Approximate values from a learned model for real and hypothetical materials (not calculations)

Ca2PO3N in Pnma; ML-hybrid DFT (HSE06); predicted minimum direct band gap 5.5 eV
Ca5V2O10 in P21/c; ML-r2SCAN+U; predicted minimum direct band gap 2.7 eV
tetragonal Mg4NiO5 in #139; ML-hybrid DFT (HSE06); predicted minimum direct band gap 5.4 eV
tetragonal NdYAgBiTe5 in #109; ML-hybrid DFT (HSE06) (remark: 4f levels left out); predicted minimum direct band gap 1.2 eV
orthorhombic Mg3Zn5Pt4O16 in #35; ML-DFT (r2SCAN); predicted minimum direct band gap 1.5 eV
Sm3Bi5O12 in I-43m; ML-hybrid DFT (HSE06) (remark: 4f levels left out); predicted minimum direct band gap 4.1 eV
trigonal VPaBr6 in #162; ML-hybrid DFT (HSE06); predicted minimum direct band gap 2.6 eV
CaVAgSb4TeSe9 in P21/m; ML-hybrid DFT (HSE06); predicted minimum direct band gap 0.7 eV
K8Ba6Lu6SnTe7O42 in R-3; ML-DFT (r2SCAN); predicted minimum direct band gap 3.0 eV
hexagonal PbSr2Ti3O9 in #194; ML-hybrid DFT (HSE06); predicted minimum direct band gap 3.3 eV
CaLaAlSiN4 in P21; ML-hybrid DFT (HSE06); predicted minimum direct band gap 3.7 eV
SnSi2O6 in I4/mmm; ML-r2SCAN+rVV10; predicted minimum direct band gap 3.6 eV
tetragonal SrMgAg4Ge2O8 in #121; ML-r2SCANh; predicted minimum direct band gap 1.7 eV
monoclinic LiTlHAsO3 in #5; ML-HSE06+D3; predicted minimum direct band gap 4.8 eV
trigonal CdGe5Mo2O12 in #149; ML-hybrid DFT (HSE06); predicted minimum direct band gap 2.3 eV
monoclinic H3Li2AgCl6 in #12; ML-DFT (r2SCAN); predicted minimum direct band gap 3.3 eV
cubic Li2Al3SbO8 in #212; ML-hybrid DFT (HSE06); predicted minimum direct band gap 6.1 eV
monoclinic KBaMnScTe4 in #15; ML-hybrid DFT (HSE06); predicted minimum direct band gap 1.8 eV
cubic ZnIn2O4 in #227; ML-DFT (r2SCAN); predicted minimum direct band gap 1.9 eV
orthorhombic MnZr2O6 in #60; ML-hybrid DFT (HSE06); predicted minimum direct band gap 3.7 eV
rhombohedral Cs4Tb3BiO2S6 in #166; ML-hybrid DFT (HSE06) (remark: 4f levels left out); predicted minimum direct band gap 3.2 eV
hexagonal Tl3BiO4 in #173; ML-DFT (r2SCAN); predicted minimum direct band gap 2.3 eV
monoclinic CaPoO3 in #11; ML-hybrid DFT (HSE06); predicted minimum direct band gap 2.9 eV
C8H20I4Cl2O2Mg in C2/c; ML-hybrid DFT (HSE06); predicted minimum direct band gap 4.1 eV